Estimated by a model fitted to DFT

hexagonal magnesium(0001) on tetragonal copper zinc germanium selenide (101) by estimated r2SCAN+rVV10 (remark: this method failed a lab check: work of separation) => ideal work of separation (W_sep) 1.39 J/m^2
cubic titanium carbide (100) on tetragonal dicobalt boride (110) by estimated r2SCAN+rVV10 => ideal work of separation (W_sep) 3.53 J/m^2
palladium(111)/Ca-terminated calcium stannate (010) by estimated r2SCAN+rVV10 (remark: this method failed a lab check: a work of adhesion's change between two substrates) => separation work 1.18 J/m^2
tetragonal Ba2ZnN2(001) on cubic aluminum phosphide (110) by estimated r2SCAN+rVV10 => ideal work of separation (W_sep) 0.86 J/m^2
rutile iridium oxide (100) on rhombohedral sodium lutetium sulfide (10-14) by estimated r2SCAN+rVV10 (remark: this method failed a lab check: work of separation) => ideal work of separation (W_sep) 0.93 J/m^2
cubic yttrium dihydride (111) on hexagonal tantalum disilicide (0001) by estimated r2SCAN+rVV10 => ideal work of separation (W_sep) 2.47 J/m^2
tantalum nitride (10-11) (P-62m) on D03 LaMg3(100) by estimated r2SCAN+rVV10 => ideal work of separation (W_sep) 2.52 J/m^2
tetragonal molybdenum dioxide (100) on B27-TiB(101) by estimated r2SCAN+rVV10 => ideal work of separation (W_sep) 3.97 J/m^2
cubic TiIr3(110) on monoclinic Bi2In4S9(001) by estimated r2SCAN+rVV10 (remark: this method failed a lab check: work of separation) => ideal work of separation (W_sep) 2.77 J/m^2
titanium disilicide (010) (Fddd) on α-Ga(111) by estimated r2SCAN+rVV10 => ideal work of separation (W_sep) 2.14 J/m^2
hexagonal Pt2Ge(10-10) on orthorhombic Zr2Se(110) by estimated r2SCAN+rVV10 => ideal work of separation (W_sep) 3.93 J/m^2
Pnma IrSi(011) on I4/mmm MoSi2(101) by estimated r2SCAN+rVV10 => ideal work of separation (W_sep) 3.04 J/m^2
P2/c YTaO4(010) on C2/c GdNbO4(010) by estimated r2SCAN+rVV10 => ideal work of separation (W_sep) 2.09 J/m^2
tetragonal silver indium selenide (110) on cubic lithium selenide (110) by estimated r2SCAN+rVV10 => ideal work of separation (W_sep) 0.89 J/m^2
orthorhombic strontium zinc oxide (001) on rhombohedral yttrium oxyfluoride (0001) by estimated r2SCAN+rVV10 => ideal work of separation (W_sep) 1.48 J/m^2
cubic rubidium iodide (110) on orthorhombic dicalcium silicide (011) by estimated r2SCAN+rVV10 => ideal work of separation (W_sep) 0.49 J/m^2
trigonal CaZn2P2(0001) on hexagonal gallium(II) sulfide (0001) by estimated r2SCAN+rVV10 => ideal work of separation (W_sep) 0.27 J/m^2
CsCl-type TbZn(110) on cubic nickel monoaluminide (110) by estimated r2SCAN+rVV10 => ideal work of separation (W_sep) 2.63 J/m^2
cubic MgPd(100) on cubic SiGe(110) by estimated r2SCAN+rVV10 (remark: this method failed a lab check: work of separation) => ideal work of separation (W_sep) 2.71 J/m^2
bcc molybdenum(110) on cubic YNiBi(110) by estimated r2SCAN+rVV10 (remark: this method failed a lab check: work of separation) => ideal work of separation (W_sep) 3.19 J/m^2
orthorhombic platinum monogermanide (001) on rhombohedral thallium bismuth sulfide (01-12) by estimated r2SCAN+rVV10 (remark: this method failed a lab check: work of separation) => ideal work of separation (W_sep) 0.94 J/m^2
cubic cadmium sulfide (110) on orthorhombic InGaN2(100) [wurtzite (11-20)] by estimated r2SCAN+rVV10 => ideal work of separation (W_sep) 1.06 J/m^2
L12 NbIr3(100) on hexagonal sodium antimonide (0001) by estimated r2SCAN+rVV10 (remark: this method failed a lab check: work of separation) => ideal work of separation (W_sep) 1.69 J/m^2
cubic iridium(111) on perovskite lanthanum rhodate (100) by estimated r2SCAN+rVV10 (remark: this method failed a lab check: work of separation) => ideal work of separation (W_sep) 2.58 J/m^2
P-3m1 TiSe2(0001) on Pm-3m NbO(100) by estimated r2SCAN+rVV10 => ideal work of separation (W_sep) 1.94 J/m^2
orthorhombic zinc orthostannate (101) [spinel (111)] on silicon carbide (111)B (F-43m) by estimated r2SCAN+rVV10 => ideal work of separation (W_sep) 2.78 J/m^2
trigonal neodymium oxysulfide (0001) on fluorite-type mercuric fluoride (111) by estimated r2SCAN+rVV10 => ideal work of separation (W_sep) 1.74 J/m^2
Fm-3m Pt(111) on Fm-3m Co2FeSi(110) by estimated r2SCAN+rVV10 => ideal work of separation (W_sep) 4.7 J/m^2
fcc gold(111) on orthorhombic silver metasilicate (011) by estimated r2SCAN+rVV10 (remark: this method failed a lab check: work of separation) => ideal work of separation (W_sep) 1.44 J/m^2
hexagonal palladium monotelluride (10-10) on orthorhombic germanium monosulfide (100) by estimated r2SCAN+rVV10 (remark: this method failed a lab check: work of separation) => ideal work of separation (W_sep) 0.34 J/m^2
cubic lanthanum(111) on tetragonal Nb5Se4(110) by estimated r2SCAN+rVV10 => ideal work of separation (W_sep) 1.98 J/m^2
marcasite-type copper diselenide (001) on rhombohedral Y6WO12(01-12) by estimated r2SCAN+rVV10 (remark: this method failed a lab check: work of separation) => ideal work of separation (W_sep) 0.79 J/m^2